Predictions of a model fitted to DFT for materials that may not exist (not simulated directly)

| Crystal | Space group | Method | Average phonon frequency [1/cm] |
|---|---|---|---|
| Pr2Mg3Mn3In13Te25 | R3m | ML-r2SCAN+rVV10 | 105 |
| Zn3Mg3Te2SO3 | #50 | ML-r2SCAN+rVV10 | 250 |
| barium vanadium sulfide | #9 | ML-r2SCAN | 200 |
| Sn2LiCl7 | #11 | ML-r2SCAN+U+rVV10 | 158 |
| Ca2Cu3Zn4Al | P-4m2 | ML-r2SCAN | 151 |
| Y2PdMnO6 | P21/c | ML-r2SCAN+U | 335 |
| SrScF5 | C2/c | ML-r2SCAN | 264 |
| SrAgCr2O8 | #2 | ML-r2SCAN | 371 |
| MnBaGeSbF5 | #1 | ML-r2SCAN | 190 |
| BaNi3O8 | P21/m | ML-r2SCAN+U | 403 |
| Al2CoN3 | #9 | ML-r2SCAN | 476 |
| LaGaSr2S5 | #36 | ML-r2SCAN+rVV10 | 178 |
| Mn2Se3O12 | #148 | ML-r2SCAN+U | 405 |
| Zn3Pd7 | #123 | ML-r2SCAN | 139 |
| In3ScS6 | #141 | ML-r2SCAN | 195 |
| AgLaCaS3 | #62 | ML-r2SCAN | 165 |
| Mg2Ca2Sb2O | #12 | ML-r2SCAN | 190 |
| BeHgS2 | #160 | ML-r2SCAN | 258 |
| strontium orthogermanate | #55 | ML-r2SCAN | 311 |
| GeRuS | P21/c | ML-r2SCAN | 240 |
| TbNaSe2 | #141 | ML-r2SCAN+rVV10 | 131 |
| LiSrTlF6 | P-31c | ML-r2SCAN+U | 234 |
| calcium iodide | #166 | ML-r2SCAN+rVV10 | 103 |
| VO5Nb | #85 | ML-r2SCAN+rVV10 | 407 |
| FH4V(FH3)O(PO4) | P21 | ML-r2SCAN+U+rVV10 | 943 |
| aluminum arsenate | #5 | ML-r2SCAN | 467 |
| Zr6O | P-31m | ML-r2SCAN | 185 |
| V2Sb2O7 | #1 | ML-r2SCAN+U | 357 |
| MgCa3BSbO8 | #11 | ML-r2SCAN | 406 |
| BaSr3Au8F32 | I-43m | ML-r2SCAN | 262 |
| C6H4MgN4O2 | #2 | ML-r2SCAN+rVV10 | 937 |
| LiGdS2 | P622 | ML-r2SCAN | 207 |